Estimates, from a fitted model

For each compound: ML-estimated Debye temperature [kelvins]; ML-estimated enthalpy of formation from the elements [eV per atom]
Rh0.75Pt0.25Te2: 219, -0.38
YMn6Si6: 655, -0.43
Sm₃H₄: 318, -0.64
GeAsPt₅: 229, -0.33
Ti₂RuIn₃ (P6₃/mmc): 275, -0.36
NbRhIn: 279, -0.38
Ce₂Pd₅Mn: 217, -0.77
Mg₃Sb₀.₄₉₇₅Cr₀.₁₄₉₂Bi₁.₃₄₃₂Te₀.₀₁: 185, -0.36
InNiTe₂: 176, -0.32
GdCoSe₂O: 241, -1.7
Ag9Rh4 (P-43m): 264, 0.14
Hf₄Rh₂O: 181, -1.3
InGeS₃: 225, -0.61
Ba₀.₁₉K₀.₈₁Fe₂As₂ (I4/mmm): 252, -0.42
TiZrTaN3 (Fm-3m): 595, -1.6
CeW₂As₂C: 321, -0.48
EuZn3Ni2: 281, -0.35
YCoGe₃: 337, -0.57
Br₄Fe₂Te₈ (R3̄): 147, -0.29
Lu₃Si₃Ir₂ (Cmcm): 294, -1.1
Ho2W4S15: 207, -0.9
TaNbVMo: 295, -0.08
EuGa₃: 254, -0.50
Zr₂InSbPt₂: 301, -1.1